- Ru₃TaZr₂ [Cmcm]: ML-r2SCAN meta-GGA Debye temp. 353 K
- W₆TlO₁₇ [P3̄m1]: ML-r2SCAN+U Debye temp. 433 K
- LiSr2Mg2AlN4 [P21/m]: ML-r2SCAN meta-GGA Debye temp. 576 K
- Li2CdSb [Fm-3m]: ML-r2SCAN meta-GGA Debye temp. 178 K
- BiLa₄Sb₂As [P2/m]: ML-r2SCAN+rVV10 Debye temp. 235 K
- SrCaNi(PO4)2 [P213]: ML-r2SCAN+U Debye temp. 483 K
- Co₇YO₁₂ [Im3̄]: ML-r2SCAN+U Debye temp. 735 K
- V5Co8Ga3 [R-3m]: ML-r2SCAN meta-GGA Debye temp. 522 K
- In₄TiSc₃ [P4/mmm]: ML-r2SCAN meta-GGA Debye temp. 331 K
- Co₂Ga₂GeSiC [Cm]: ML-r2SCAN meta-GGA Debye temp. 469 K
- ScMg₅Se₆ [C2/m]: ML-r2SCAN+rVV10 Debye temp. 379 K
- Cs15Au16 [Pmm2]: ML-r2SCAN meta-GGA Debye temp. 102 K